Surrogate-model predictions

formula, space group, system, functional, remark, result
rhombohedral LaAlO3, -, Cu on La's site next to Na on La's site, surrogate HSE06, shallow levels aren't counted, -3/-4 level relative to the VBM 2.11 eV
zinc-blende CdTe, F-43m, nearest-neighbour pair of S on the Te sublattice and the Cr_i defect, ML-estimated HSE06, shallow levels aren't counted, transition level above valence band (+2/0) 0.63 eV